Estimated by a model fitted to DFT

crystal & functional & remark & work of separation (WoS) [J m-2] \\
\hline
cubic CoSi(110)/cubic BaF$_2$(110) interface & ML-r2SCAN+rVV10 & this method failed a lab check: work of separation & 0.8 \\
CuSe2(010)/Ag2BaSnSe4(001) stack & ML-r2SCAN+rVV10 & this method failed a lab check: work of separation & 0.3 \\
hexagonal YCu$_5$(10$\bar{1}$0)/tetragonal Ba$_2$OTe(001) interface & ML-r2SCAN+rVV10 & this method failed a lab check: work of separation & 0.9 \\
full-Heusler Co$_2$MnAl(110)/orthorhombic perovskite YScO$_3$(100) interface & ML-r2SCAN+rVV10 & this method failed a lab check: work of separation & 1.9 \\